Approximate values from a learned model

ML-r2SCAN+rVV10 run on K2TiOSe2 (P6_3/mmc, hexagonal), (10-12) surface plane finished: ionization potential = 4.04 eV
ML-r2SCAN+rVV10 run on Mn4Zn2Ga6S9 (I41/amd), (103) surface finished: ionization potential = 4.76 eV
ML-DFT (r2SCAN) run on HfGe26C27 (F-43m, cubic), (100) surface plane finished: ionization potential = 5.11 eV
ML-DFT (r2SCAN) run on ordered K0.5Cs0.5C (Pmmn, orthorhombic), (001) surface plane finished: ionization potential = 3.33 eV
ML-DFT (r2SCAN) run on Mg2Ge2Se3N (P-1, triclinic), (011) surface plane finished: ionization potential = 5.18 eV
ML-r2SCAN+rVV10 run on AgAlCl4 (P-42c, tetragonal), (101) surface plane finished: ionization potential = 7.29 eV
ML-DFT (r2SCAN) run on Ag2Sr4(O2)5 (C2/c, monoclinic), (110) surface plane finished: ionization potential = 4.28 eV
ML-r2SCAN+rVV10 run on Mg2TiH2O2F6 (R-3m, rhombohedral), (10-14) surface plane finished: ionization potential = 8.08 eV